## C$_{12}$H$_{18}$N$_{2}$S$_{2}$ [P2$_{1}$/c]
ML-r²SCAN+rVV10 shifted to the HSE06 gap results
direct-transition absorption coefficient α(589 nm): 0.0 per μm

## RbHgSbS$_{3}$ [C2/c]
ML-r²SCAN+rVV10 shifted to the HSE06 gap results
direct-transition absorption coefficient α(589 nm): 0.0 per μm

## Li$_{2}$SBr$_{5}$ [Cm]
ML-r²SCAN+U+rVV10 shifted to the HSE06 gap results
direct-transition absorption coefficient α(589 nm): 0.1 per μm

## C5H9N9O2Se [P-1]
ML-r²SCAN+rVV10 shifted to the HSE06 gap results
direct-transition absorption coefficient α(589 nm): 0.0 per μm

## H$_{27}$C$_{32}$N$_{7}$O$_{4}$ [P1]
ML-r²SCAN+rVV10 shifted to the HSE06 gap results
direct-transition absorption coefficient α(589 nm): 0.0 per μm

## Rb$_{2}$TaSeBr$_{5}$ [I4mm]
ML-r²SCAN+rVV10 shifted to the HSE06 gap results
direct-transition absorption coefficient α(589 nm): 0.0 per μm

## Cs$_{3}$Ac$_{2}$La$_{4}$F$_{21}$ [P2$_{1}$/m]
ML-r²SCAN shifted to the HSE06 gap results
direct-transition absorption coefficient α(589 nm): 0.0 per μm

## Tl$_{3}$Ga$_{5}$B$_{7}$N$_{3}$O$_{18}$ [C2/m]
ML-r²SCAN+U shifted to the HSE06 gap results
direct-transition absorption coefficient α(589 nm): 0.0 per μm

## Ca2AlBi2BS8 [P-1]
ML-r²SCAN shifted to the HSE06 gap results
direct-transition absorption coefficient α(589 nm): 0.0 per μm

## chromium antimony trisulfide (CrSbS$_{3}$) [Pnma]
ML-r²SCAN+rVV10 shifted to the HSE06 gap results
direct-transition absorption coefficient α(589 nm): 1.2 per μm

## KNaCrO4 [Pna21]
ML-r²SCAN shifted to the HSE06 gap results
direct-transition absorption coefficient α(589 nm): 0.0 per μm

## Rb$_{2}$LaGaSi$_{4}$O$_{12}$ [C2/c]
ML-r²SCAN shifted to the HSE06 gap results
direct-transition absorption coefficient α(589 nm): 0.0 per μm

## CdZnP$_{4}$ [Cc]
ML-r²SCAN shifted to the HSE06 gap results
direct-transition absorption coefficient α(589 nm): 0.1 per μm

## Ca$_{3}$Sn$_{2}$Ge$_{2}$Ir$_{2}$O$_{14}$ [R3]
ML-r²SCAN+U shifted to the HSE06 gap results
direct-transition absorption coefficient α(589 nm): 0.0 per μm

## AgBiZrS$_{4}$ [Imma]
ML-r²SCAN+rVV10 shifted to the HSE06 gap results
direct-transition absorption coefficient α(589 nm): 2.3 per μm

## silver(I) tetrafluoroborate (AgBF$_{4}$) [Cmcm]
ML-r²SCAN shifted to the HSE06 gap results
direct-transition absorption coefficient α(589 nm): 0.0 per μm

## RbK(SeH)$_{2}$ [I4/m]
ML-r²SCAN+rVV10 shifted to the HSE06 gap results
direct-transition absorption coefficient α(589 nm): 0.0 per μm

## Y$_{5}$FeO$_{12}$ [P$\bar{1}$]
ML-r²SCAN+U+rVV10 shifted to the HSE06 gap results
direct-transition absorption coefficient α(589 nm): 0.9 per μm

## SrMn(AsO4)2 [Cmc21]
ML-r²SCAN+U shifted to the HSE06 gap results
direct-transition absorption coefficient α(589 nm): 0.0 per μm

## GaLiP2Rb2 [P21212, #18]
ML-r²SCAN shifted to the HSE06 gap results
direct-transition absorption coefficient α(589 nm): 0.4 per μm

## Rb4Tl3GaO8 [R-3m]
ML-r²SCAN shifted to the HSE06 gap results
direct-transition absorption coefficient α(589 nm): 0.0 per μm

## LiNd(CO$_{3}$)$_{2}$ [Pmc2$_{1}$]
ML-r²SCAN shifted to the HSE06 gap results
direct-transition absorption coefficient α(589 nm): 0.0 per μm

## Sr8CuAs5 [R-3]
ML-r²SCAN+rVV10 shifted to the HSE06 gap results
direct-transition absorption coefficient α(589 nm): 18.9 per μm

## Li3FeCuH6 [R-3m]
ML-r²SCAN shifted to the HSE06 gap results
direct-transition absorption coefficient α(589 nm): 0.0 per μm

## K2Sn(OH)6 [P-3]
ML-r²SCAN+rVV10 shifted to the HSE06 gap results
direct-transition absorption coefficient α(589 nm): 0.0 per μm

## Sr2Ti7O16 [R-3]
ML-r²SCAN shifted to the HSE06 gap results
direct-transition absorption coefficient α(589 nm): 0.0 per μm

## CaPtSeO$_{6}$ [P$\bar{3}$1c]
ML-r²SCAN shifted to the HSE06 gap results
direct-transition absorption coefficient α(589 nm): 0.0 per μm

## Br4CdCsRb [P-1, #2]
ML-r²SCAN+U+rVV10 shifted to the HSE06 gap results
direct-transition absorption coefficient α(589 nm): 0.0 per μm

## YZr2TlI3Cl9 [Cc]
ML-r²SCAN+rVV10 shifted to the HSE06 gap results
direct-transition absorption coefficient α(589 nm): 0.0 per μm

## Na$_{3}$Sr$_{2}$SbO$_{6}$ [P$\bar{1}$]
ML-r²SCAN shifted to the HSE06 gap results
direct-transition absorption coefficient α(589 nm): 0.0 per μm

## NH$_{4}$Zn(HPO$_{4}$)(H$_{2}$PO$_{4}$) [P2$_{1}$/c]
ML-r²SCAN+rVV10 shifted to the HSE06 gap results
direct-transition absorption coefficient α(589 nm): 0.0 per μm

## CaBiTaO$_{6}$ [P$\bar{3}$1c]
ML-r²SCAN shifted to the HSE06 gap results
direct-transition absorption coefficient α(589 nm): 0.0 per μm